Surrogate-model predictions

hexagonal ZrMnSi(10-10) slab (P-62m, no. 189)
functional: ML-DFT-r2SCAN
WF: 3.7 eV

ZrCuSi (Pnma), (013) surface
functional: ML-DFT-r2SCAN
WF: 4.1 eV

tetragonal Fe3PdAl2(001) slab (P4/mmm, no. 123)
functional: ML-DFT-r2SCAN
WF: 4.5 eV

Ba5Tl2Se2 (Pmmn), (010) surface
functional: ML-r²SCAN+rVV10
WF: 2.3 eV